Machine-learning estimates for known or invented materials (not first-principles results).

Y<sub>2</sub>Sn<sub>2</sub>O<sub>5</sub>S<sub>2</sub> (I4/mmm) by ML-r2SCAN shifted to the HSE06 gap => birefringence at 589 nm 0.0171
B<sub>11</sub>H<sub>11</sub>N<sub>3</sub>O<sub>3</sub> (P2<sub>1</sub>) by ML-r2SCAN+rVV10 shifted to the HSE06 gap => birefringence at 589 nm 0.121
AcSbF<sub>8</sub> (P2<sub>1</sub>/m) by ML-r2SCAN shifted to the HSE06 gap => birefringence at 589 nm 0.0201
post-perovskite CaPtO<sub>3</sub> by ML-r2SCAN shifted to the HSE06 gap => birefringence at 589 nm 0.233
K<sub>4</sub>B<sub>2</sub>O<sub>5</sub> (C2/c) by ML-r2SCAN shifted to the HSE06 gap => birefringence at 589 nm 0.046
Ba<sub>6</sub>Sb<sub>2</sub>Te<sub>3</sub> (R-3c) by ML-r2SCAN+rVV10 shifted to the HSE06 gap => birefringence at 589 nm 0.192
Sr<sub>3</sub>BCNBr<sub>2</sub> (Pnma) by ML-r2SCAN shifted to the HSE06 gap => birefringence at 589 nm 0.213
Ba<sub>2</sub>ZnTeS<sub>5</sub> (Cmc2<sub>1</sub>) by ML-r2SCAN+rVV10 shifted to the HSE06 gap => birefringence at 589 nm 0.76
C<sub>24</sub>H<sub>16</sub>S<sub>2</sub>CuN<sub>2</sub>O<sub>4</sub> (P-1) by ML-r2SCAN+rVV10 shifted to the HSE06 gap => birefringence at 589 nm 0.54
PaGe<sub>15</sub>BPb<sub>2</sub>O<sub>38</sub> (P2/m) by ML-r2SCAN shifted to the HSE06 gap => birefringence at 589 nm 0.064
CoRh2GeO6 (R3) by ML-r2SCAN+U shifted to the HSE06 gap => birefringence at 589 nm 0.046
LiCrTe2 (R3m) by ML-r2SCAN shifted to the HSE06 gap => birefringence at 589 nm 0.52
Sn(HVO<sub>4</sub>)<sub>2</sub> (I4<sub>1</sub>cd) by ML-r2SCAN shifted to the HSE06 gap => birefringence at 589 nm 0.067
CaScCF (P4<sub>2</sub>/mmc) by ML-r2SCAN shifted to the HSE06 gap => birefringence at 589 nm 0.85
C6H2O2Br4 (P21/c) by ML-r2SCAN+rVV10 shifted to the HSE06 gap => birefringence at 589 nm 0.33
Cs<sub>2</sub>PbAt<sub>2</sub>Cl<sub>2</sub> (I4/mmm) by ML-r2SCAN shifted to the HSE06 gap + spin-orbit coupling => birefringence at 589 nm 0.31
C28H24N6 (P-1) by ML-r2SCAN+rVV10 shifted to the HSE06 gap => birefringence at 589 nm 0.53
Ge<sub>12</sub>H<sub>14</sub>Cl<sub>4</sub>N<sub>4</sub>O<sub>2</sub>Pd (P-1) by ML-r2SCAN shifted to the HSE06 gap + spin-orbit coupling => birefringence at 589 nm 0.207
KCsTl<sub>2</sub>F<sub>4</sub> (potassium cesium thallium fluoride) (P2/m) by ML-r2SCAN+rVV10 shifted to the HSE06 gap => birefringence at 589 nm 0.0124
Li<sub>5</sub>Sc<sub>2</sub>Tl<sub>3</sub>Ga<sub>2</sub>Cl<sub>18</sub> (R-3) by ML-r2SCAN+rVV10 shifted to the HSE06 gap => birefringence at 589 nm 0.0097
La<sub>2</sub>Th<sub>2</sub>O<sub>5</sub>Te<sub>2</sub> (I4/mmm) by ML-r2SCAN shifted to the HSE06 gap + spin-orbit coupling => birefringence at 589 nm 0.158
Cu<sub>2</sub>GeO<sub>4</sub> (Ama2) by ML-r2SCAN shifted to the HSE06 gap => birefringence at 589 nm 0.26
Ba<sub>4</sub>Mn<sub>3</sub>O<sub>7</sub>(BO<sub>3</sub>) (Amm2) by ML-r2SCAN+U shifted to the HSE06 gap => birefringence at 589 nm 0.095
AgScTe<sub>2</sub> (silver scandium telluride) (R-3m) by ML-r2SCAN+rVV10 shifted to the HSE06 gap => birefringence at 589 nm 0.36
ZnMnMgO₄ (Imma) by ML-r2SCAN+U shifted to the HSE06 gap => birefringence at 589 nm 0.117
SrLaInS4 (P21) by ML-r2SCAN+rVV10 shifted to the HSE06 gap => birefringence at 589 nm 0.064
Sr<sub>3</sub>Y<sub>2</sub>CuPtO<sub>10</sub> (Pnma) by ML-r2SCAN shifted to the HSE06 gap => birefringence at 589 nm 0.69
Ca<sub>3</sub>Ga<sub>2</sub>Bi<sub>2</sub>Te<sub>2</sub>S<sub>8</sub> (P3) by ML-r2SCAN+rVV10 shifted to the HSE06 gap => birefringence at 589 nm 0.50
Sr4Zn2CdTe3O13 (Pmn21) by ML-r2SCAN shifted to the HSE06 gap => birefringence at 589 nm 0.078
C12H36I4O6S6Hg (R-3) by ML-r2SCAN+rVV10 shifted to the HSE06 gap => birefringence at 589 nm 0.186
Sr3Li7Si3RuF28 (P21/c) by ML-r2SCAN shifted to the HSE06 gap => birefringence at 589 nm 0.0127
C<sub>13</sub>H<sub>12</sub>TiNO<sub>4</sub> (P-1) by ML-r2SCAN+rVV10 shifted to the HSE06 gap => birefringence at 589 nm 0.45